Surrogate-model predictions

crystal  theory  remark  electron barrier [eV]
Ni(100)/PdS2 monolayer  ML-r2SCAN+rVV10 with HSE06 band edges  this method failed a lab check  0.8